formula & symmetry & theory & Debye characteristic temperature [K] \\
\hline
cubic intermetallic Rh$_{2}$ZnSn & Fm$\bar{3}$m & ML-r²SCAN & 301 \\
monoclinic ZnTi$_{2}$NiPt$_{2}$Ga$_{2}$ & C2 & ML-r²SCAN & 280 \\
orthorhombic intermetallic TiRuAl & Cmcm & ML-r²SCAN & 504 \\
InPt$_{2}$Dy & #194 & ML-r²SCAN & 212 \\
cubic Y$_{3}$Rh$_{4}$P$_{4}$ (yttrium rhodium phosphide) & Im$\bar{3}$m & ML-r²SCAN & 406 \\
orthorhombic intermetallic Ta$_{2}$InAl$_{2}$ & Cmmm & ML-r²SCAN & 341 \\
orthorhombic intermetallic Mg$_{5}$Pt$_{6}$Zn & Cmmm & ML-r²SCAN & 316 \\
SrZr4Ni9Ag2 & P1 & ML-r²SCAN & 331 \\
trigonal Au$_{2}$SnS$_{3}$ (gold tin sulfide) & P$\bar{3}$m1 & ML-r²SCAN+rVV10 & 159 \\
tetragonal TcFe$_{3}$Si$_{8}$ (technetium iron silicide) & P4/mmm & ML-r²SCAN & 673 \\
tetragonal TiNiZnGe (titanium nickel zinc germanide) & I$\bar{4}$m2 & ML-r²SCAN & 390 \\
tetragonal intermetallic LaAlGa$_{6}$ & P4/mmm & ML-r²SCAN & 239 \\
hexagonal BaAg$_{2}$Si (barium silver silicide) & P6$_{3}$/mmc & ML-r²SCAN & 209 \\
Ba16Y8Sn5Pt10 & Ia-3 & ML-r²SCAN+rVV10 & 161 \\
LiCu2F5 & Cmcm & ML-r²SCAN & 366 \\
monoclinic intermetallic EuGa & C2/m & ML-r²SCAN & 186 \\
monoclinic InSnIr$_{2}$Pt$_{2}$Au$_{10}$ & P2$_{1}$/c & ML-r²SCAN & 179 \\
rhombohedral CaBr$_{2}$ (calcium bromide) & R$\bar{3}$m & ML-r²SCAN+rVV10 & 164 \\
monoclinic intermetallic Nb$_{6}$Ru & C2/m & ML-r²SCAN & 335 \\
monoclinic Ca$_{3}$Gd$_{6}$In$_{3}$Mo$_{5}$O$_{30}$ & Cc & ML-r²SCAN+U & 457 \\
monoclinic ZrTeO & C2/m & ML-r²SCAN+rVV10 & 245 \\
Re3Mo & I4/mmm & ML-r²SCAN & 390 \\
hexagonal FrNiF$_{3}$ (francium nickel fluoride) & P6$_{3}$/mmc & ML-r²SCAN+U & 228 \\
monoclinic CuPt$_{3}$O$_{8}$ (copper platinum oxide) & C2/m & ML-r²SCAN+U & 352 \\